These calculated values have been blurred a little, so none is exact.

If you need the hole barrier from the lower sheet into the upper for Bi2Te3 on Sb2Te2Se (remark: this method failed a lab check: barrier for holes), approximate r²SCAN+rVV10 with HSE06 band edges gives 0.03 eV.
With exchange and correlation described by approximate HSE06 with spin–orbit coupling, the hole barrier from the first layer into the second for the Ge–Si0.6875Ge0.3125 heterointerface, strained to Ge (001) is 0.5 eV.
Result for K migration by the interstitial mechanism in CaF2 (Fm-3m, fluorite-type, charge +1), approximate HSE06 level, migration barrier (in all three dimensions): 2.3 eV.
If approximate HSE06 is used for the Mg_Ti–Na_Sr complex in antiferrodistortive strontium titanium trioxide (remark: sensitive to the host's soft mode; the perfect host can distort, which the reference lacks), the resulting metastable transition level above valence band (-2/-3) is 0.69 eV.
The approximate r²SCAN (Ansatz, on a learned potential's structure, coarse mesh) prediction for the segregation energy per defect of a Σ3(111) grain boundary in Mo with S for its tight atom is -2.60 eV.
If you need the activation energy of diffusion for vacancy-mediated germanium diffusion on the niobium sublattice in bcc columbium (#229), approximate r²SCAN gives 2.73 eV.
With exchange and correlation described by approximate HSE06, the binding energy (positive if they attract) (between neutral defects) for N on O's site next to a vacancy of O in ZrSiO4 (I41/amd) is 1.24 eV.
The approximate r²SCAN segregation energy (from the interior of Si0.75Ge0.25) for Ga substituting for Ge or Si at the Si/Si0.75Ge0.25(001) interface (1.66×10¹⁴ per cm²) (remark: the alloy is an ordered stand-in) is about 0.06 eV.
